Neural-network predictions for possibly hypothetical materials (not simulated directly).

Task: estimate the ML-DFT (r2SCAN) result for tetragonal NdInCuGe2 (P4/nmm) (remark: 4f levels left out).
Answer: estimated band gap 0.0 eV

Q: What does ML-r2SCAN+U give for the (010) face of orthorhombic BaCdF4 (Cmc2_1) (from the bulk band edges)?
A: The valence band maximum below the vacuum level is 7.9 eV.

Q: What does ML-hybrid DFT (HSE06) give for the (0001) face of rhombohedral LiH2AsO3 (R3) (from the bulk band edges)?
A: The valence band maximum below the vacuum level is 7.1 eV.

Task: estimate the ML-r2SCAN with hybrid band edges result for amorphous Ga0.8P0.2O1.7 on 4H-SiC (remark: a learned potential made the glass; this method failed a lab check).
Answer: conduction-band offset ΔEc (Ga0.8P0.2O1.7 minus 4H-SiC) 0.0 eV

Q: What does ML-r2SCAN+rVV10 give for single-layer ZrNCl supported on ZrSiSe?
A: The work per unit area to rigidly separate the interface is 0.2 J/m^2.

Q: What does ML-DFT (r2SCAN) give for the (21-31) surface of Cr4B3Mo2Ir4 (R-3)?
A: The E_vac − EF is 4.6 eV.

Q: What does ML-DFT-PBEsol give for K2NiF4-type Sr2FeO4?
A: The resistivity ρ at 300 K is 43 μΩ cm.

Task: estimate the ML-r2SCAN+rVV10 result for rhombohedral Ir(SH)S (R3m) (remark: without LO-TO splitting).
Answer: top zone-centre optical mode 1906 1/cm

Q: What does ML-DFT (r2SCAN) give for amorphous Si74Ta20Y6 oxynitride with 6% N (remark: a learned potential made the glass)?
A: The ΔE_form is -2.8 eV per atom.

Q: What does ML-r2SCAN on a learned potential's paths give for O diffusion via vacancies in monoclinic KMnH2BP2O9 (P2_1/c) (ion charge: -2, path: the easiest)?
A: The migration energy is 0.9 eV.

Task: estimate the ML-r2SCAN+rVV10 result for the (10-14) face of rhombohedral Pt2Si3S3 (R-3).
Answer: surface formation energy 1.1 J/m^2

Q: What does ML-r2SCAN with hybrid band edges give for a-Ta0.7La0.3O1.6P0.4/4H-SiC (remark: a learned potential made the glass; this method failed a lab check)?
A: The conduction-band offset ΔEc (Ta0.7La0.3O1.6P0.4 minus 4H-SiC) is 0.2 eV.

Task: estimate the ML-DFT (r2SCAN) result for cubic LuV2Al20 (Fd-3m).
Answer: heat of formation -0.2 eV per atom

Task: estimate the ML-HSE06 with spin-orbit coupling where it matters, averaged at 300 K, over all directions result for tetragonal MgAl4Sb4S (I-4).
Answer: HSE06 mean hole effective mass mh* 0.5 m0

Task: estimate the ML-hybrid DFT (HSE06) result for Sn2GeRuS4 (P1).
Answer: estimated band gap 1.8 eV

Q: What does ML-DFT (r2SCAN) give for the (010) face of orthorhombic TlIO3 (Pna2_1) (from the bulk band edges)?
A: The valence band maximum below the vacuum level is 6.2 eV.